Estimated by a model fitted to DFT

At the estimated HSE06 level, Cu on Ge's site next to F on O's site in rutile GeO2 (P42/mnm) shows a complex binding energy ((Cu_Ge–F_O)× from Cu_Ge′ + F_O•, positive means attraction) of 1.18 eV. At the estimated HSE06 level, a vanadium interstitial neighboring Sn replacing Ga in wurtzite gallium nitride (No. 186) shows a complex binding energy ((Sn_Ga–vanadium_i)× from Sn_Ga• + vanadium_i× + e⁻, positive means attraction) of 0.37 eV. At the ML-predicted HSE06 level, a Mn interstitial neighboring a substitutional Co atom in diamond cubic silicon shows a complex binding energy ((Co_Si–Mn_i)• from Co_Si× + Mn_i•, positive means attraction) of 1.23 eV. At the ML-HSE06 level, Bi replacing Si neighboring Al replacing C in 4H-silicon carbide shows a complex binding energy ((Al_C–Bi_Si)•• from Al_C• + Bi_Si•, positive means attraction) of 0.31 eV. At the ML-HSE06 level, Te replacing O neighboring P replacing O in α-quartz silica shows a complex binding energy ((P_O–Te_O)••• from P_O• + Te_O••, positive means attraction) of 1.31 eV. At the estimated HSE06 level, Na replacing Al neighboring In replacing La in rhombohedral lanthanum aluminate shows a complex binding energy ((In_La–Na_Al)′ from In_La× + Na_Al′, positive means attraction) of 0.61 eV. According to ML-estimated HSE06, C replacing Ga neighboring Be replacing Ga in beta-gallium oxide has a complex binding energy ((Be_Ga–C_Ga)• from Be_Ga× + C_Ga•, positive means attraction) of 0.66 eV. According to estimated HSE06, Be on In's site next to Mg on In's site in bixbyite In2O3 (Ia-3) has a complex binding energy ((Be_In–Mg_In)•• from Be_In• + Mg_In•, positive means attraction) of 0.83 eV. At the estimated HSE06 level, F replacing O neighboring C replacing O in alpha-tin monoxide shows a complex binding energy ((C_O–F_O)• from C_O× + F_O•, positive means attraction) of 0.11 eV. At the ML-predicted HSE06 level, Ti replacing Zr neighboring Ba replacing Zr in baddeleyite (zirconia) shows a complex binding energy ((Ba_Zr–Ti_Zr)× from Ba_Zr× + Ti_Zr×, positive means attraction) of 1.01 eV. According to estimated HSE06, Ti replacing Al neighboring Ga replacing O in alpha-alumina has a complex binding energy ((Ga_O–Ti_Al)• from Ga_O× + Ti_Al•, positive means attraction) of 1.12 eV. According to surrogate HSE06, a Be interstitial neighboring B replacing Hf in zircon-type hafnium silicate has a complex binding energy ((B_Hf–Be_i)′ from B_Hf′ + Be_i×, positive means attraction) of 2.55 eV. According to estimated HSE06, Ta replacing Hf neighboring Li replacing Hf in ordered Hf0.5Zr0.5O2 (No. 7) (an ordered alloy) has a complex binding energy (neutral pair from neutral constituents, positive means attraction) of 3.88 eV. According to estimated HSE06, F replacing O neighboring Br replacing O in wurtzite beryllium oxide (No. 186) has a complex binding energy (E_F at the CBM, positive means attraction) of 0.48 eV. According to estimated HSE06, B on Cd's site next to N on Te's site in zinc-blende CdTe (F-43m) has a complex binding energy (neutral pair from neutral constituents, positive means attraction) of 1.64 eV. At the ML-estimated HSE06 level, Ca on Al's site next to Sc on Al's site in wurtzite AlN (P63mc) shows a complex binding energy ((Ca_Al–Sc_Al)• from Ca_Al• + Sc_Al×, positive means attraction) of 0.06 eV. At the estimated HSE06 level, Li on B's site next to Mn on B's site in BN (F-43m) shows a complex binding energy ((Li_B–Mn_B)′′ from Li_B′′ + Mn_B×, positive means attraction) of 0.62 eV. According to ML-HSE06, Ti replacing In neighboring Ga replacing P in ZB indium phosphide has a complex binding energy ((Ga_P–Ti_In)•• from Ga_P• + Ti_In•, positive means attraction) of 0.13 eV. At the estimated HSE06 level, S replacing O neighboring C replacing La in A-lanthanum oxide shows a complex binding energy ((C_La–S_O)••••• from C_La• + S_O••••, positive means attraction) of 2.48 eV. According to surrogate HSE06, Li on Hf's site next to interstitial N in monoclinic HfO2 (P21/c) has a complex binding energy (neutral pair from neutral constituents, positive means attraction) of 5.15 eV. According to surrogate HSE06, a N interstitial neighboring a Cu interstitial in cubic yttrium oxide has a complex binding energy ((Cu_i–N_i)′ from Cu_i• + N_i′′, positive means attraction) of 1.19 eV. At the surrogate HSE06 level, P replacing Zn neighboring F replacing Te in zinc telluride (No. 216) shows a complex binding energy ((F_Te–P_Zn)•• from F_Te• + P_Zn•, positive means attraction) of 0.43 eV. At the ML-HSE06 level, a substitutional Si atom neighboring a substitutional O atom in diamond-cubic germanium (No. 227) shows a complex binding energy ((O_Ge–Si_Ge)′′ from O_Ge′′ + Si_Ge×, positive means attraction) of 0.48 eV. At the surrogate HSE06 level, Ti replacing Ca neighboring O replacing F in fluorite calcium fluoride shows a complex binding energy (E_F at the CBM, positive means attraction) of 0.02 eV. At the estimated HSE06 level, a H interstitial neighboring Pt replacing Si in zinc-blende Si0.5Ge0.5 (No. 216) (an ordered alloy) shows a complex binding energy (E_F at midgap, positive means attraction) of 0.94 eV. At the ML-HSE06 level, Ti replacing Ga neighboring Be replacing Ga in zinc-blende gallium phosphide (No. 216) shows a complex binding energy ((Be_Ga–Ti_Ga)′ from Be_Ga′ + Ti_Ga×, positive means attraction) of 0.05 eV. According to ML-estimated HSE06, S replacing O neighboring N on the O site in sinoite (disilicon dinitride oxide) has a complex binding energy (neutral pair from neutral constituents, positive means attraction) of 0.17 eV. According to ML-predicted HSE06, a Cr interstitial neighboring P replacing Ga in cubic gallium antimonide has a complex binding energy ((P_Ga–Cr_i)•• from P_Ga•• + Cr_i×, positive means attraction) of 0.42 eV.